Rough figures, taken from calculations and perturbed at random.

For the E(+7/+5) - E_VBM of the C_O-N_O complex in ordered Hf0.5Zr0.5O2 (Pc, ordered alloy structure) (remark: the host may rearrange around C_O–N_O(+7); C_O–N_O(+7) may not be converged; C_O–N_O(+5) may not be converged; a level of C_O–N_O may be missing), approximate PBE0 yields 0.93 eV.
Estimated E(+2/0) - E_VBM for Hf on Al's site next to Si on Al's site in θ-Al2O3 (C2/m) (approximate r2SCAN): 3.80 eV.
In this work, the E(+1/0) - E_VBM for Ge on C's site next to N on C's site in C (Fd-3m) at the approximate r2SCAN level is 3.3 eV.
For Va_O in ordered Hf0.5Zr0.5O2 (Pc, ordered alloy structure), the E(+1/0) - E_VBM at the approximate PBE0 level of theory is 4.3 eV.
Within approximate r2SCAN, the E(+1/0) - E_VBM for the Ca_Ga-Li_Ga complex in beta-gallium oxide (remark: the host may rearrange around Ca_Ga–Li_Ga(+1)) comes to about 0.11 eV.
With approximate r2SCAN, the E(-1/-2) - E_VBM for Mg on Si's site next to S on O's site in α-quartz SiO2 (P3221) is about 3.64 eV.
Within approximate r2SCAN, the E(-1/-3) - E_VBM for the Al_La-Ge_La complex in hexagonal lanthanum oxide (P-3m1) comes to about 3.98 eV.
The short answer is that the approximate PBE0 E(+2/0) - E_VBM for the H_i-H_i complex in cubic yttrium oxide (Ia-3) is about 3.3 eV.
If approximate PBE0 is used for the Ca_Y-Ca_Y complex in cubic yttrium oxide (Ia-3), the resulting E(0/-2) - E_VBM is 1.9 eV.
The entry for the Va_O-H_i complex in ordered Hf0.5Zr0.5O2 (Pc, ordered alloy structure) (remark: the atom fills the vacancy) records the approximate PBE0 E(+1/-1) - E_VBM as 5.77 eV.
The approximate PBE0 number for the E(-1/-2) - E_VBM of the Si_Hf-Va_Hf complex in hafnium silicate (I41/amd) is about 2.22 eV.
The approximate r2SCAN functional places the E(+1/-1) - E_VBM for Sr on Hf's site next to Ta on Hf's site in HfZrO4 (Pc, an ordered alloy) (remark: the host may rearrange around Sr_Hf–Ta_Hf(+1)) at -0.08 eV.
[approximate PBE0] The E(+8/+6) - E_VBM for the S_O-W_Hf complex in baddeleyite-type hafnium oxide (remark: S_O–W_Hf(+8) may not be converged; S_O–W_Hf(+6) may not be converged; the host may rearrange around S_O–W_Hf(+6); the host may rearrange around S_O–W_Hf(+8); a level of S_O–W_Hf may be missing) is about 1.04 eV.
In the case of the Zn_Ga-Va_Ga complex in zincblende gallium antimonide (F-43m), the E(-2/-3) - E_VBM from approximate r2SCAN is 0.02 eV.
The table lists the approximate r2SCAN E(-3/-4) - E_VBM for the B_Si-C_Si complex in β-silicon nitride (P63/m) (remark: some electrons of B_Si–C_Si(-4) may be the host's own; B_Si–C_Si(-4) may not be converged) as about 4.41 eV.
The approximate r2SCAN E(+1/0) - E_VBM for a vacancy of S next to interstitial H in 2H-MoS2 (P63/mmc) is 0.29 eV.
[approximate PBE0] The E(+3/+1) - E_VBM for the Cl_O-Mg_Zr complex in monoclinic zirconia (P21/c) (remark: the host may rearrange around Cl_O–Mg_Zr(+1)) is 1.33 eV.
Checked the approximate r2SCAN E(+2/+1) - E_VBM for Va_O in c-indium oxide and got about 1.75 eV.
